These calculated values have been blurred a little, so none is exact

monoclinic HfO2, one C atom in place of a host O atom adjacent to the F_i defect | approximate HSE06 (remark: the host may rearrange around C_O–F_i(-1); C_O–F_i can rearrange into a lower defect) | 0/-1 charge-state transition energy above the VBM 2.89 eV